ML-r²SCAN predicts that an ErS/AlGaN2(0001) Schottky junction has an interface energy of 0.40 J/m².
ML-r²SCAN predicts that a NbGa3/c-BN(110) Schottky junction has an interface energy of 3.74 J/m².
ML-r²SCAN gives a NiSb/GaAs(110) Schottky junction an interface energy of 0.90 J/m².
ML-r²SCAN predicts that a ScGa/Si(111) Schottky junction has an interface energy of 0.19 J/m².
ML-r²SCAN predicts that a HfSi2/AlGaN2(000-1) Schottky junction has an interface energy of 0.23 J/m².
ML-r²SCAN predicts that a ZrNi2Ga/ZnS(001) Schottky junction has an interface energy of -0.12 J/m².
ML-r²SCAN predicts that Ti3AlC2 on AlAs(001) has an interface energy of -0.16 J/m².
ML-r²SCAN predicts that a MoNi4/AlN(000-1) Schottky junction has an interface energy of 2.64 J/m².
ML-r²SCAN gives a Eu/AlGaN2(10-10) Schottky junction an interface energy of -0.15 J/m².
ML-r²SCAN predicts that RuO2 on InAlP2(110) has an interface energy of -4.22 J/m².
ML-r²SCAN gives a CoAl/Ge(100) Schottky junction an interface energy of 1.36 J/m².
ML-r²SCAN gives an YGa2/GaAs(100) Schottky junction an interface energy of 0.20 J/m².
ML-r²SCAN gives a PtGe/CdSe(10-10) Schottky junction an interface energy of 0.87 J/m².
ML-r²SCAN gives a Hf3Si2/O-terminated diamond(111) Schottky junction an interface energy of -5.72 J/m².
ML-r²SCAN predicts that a VRh3/GaSb(100) Schottky junction has an interface energy of 0.32 J/m².
ML-r²SCAN gives a V3Rh/6H-SiC(0001) Schottky junction an interface energy of 1.74 J/m².
ML-r²SCAN predicts that a V3B2/CdSe(0001) Schottky junction has an interface energy of 1.19 J/m².
ML-r²SCAN predicts that a ScRh/ZnS(001) Schottky junction has an interface energy of 0.00 J/m².
ML-r²SCAN gives a V3Si/InP(110) Schottky junction an interface energy of 0.57 J/m².
ML-r²SCAN predicts that HfPt3 on BP(110) has an interface energy of 1.93 J/m².
ML-r²SCAN gives PdAs2 on BAs(110) an interface energy of 1.51 J/m².
ML-r²SCAN gives a Ru2B3/BeTe(110) Schottky junction an interface energy of 1.41 J/m².
ML-r²SCAN predicts that an ErPt3/AlGaSb2(001) Schottky junction has an interface energy of 0.05 J/m².
ML-r²SCAN gives a Hf4CuSi4/AlGaAs2(001) Schottky junction an interface energy of 0.63 J/m².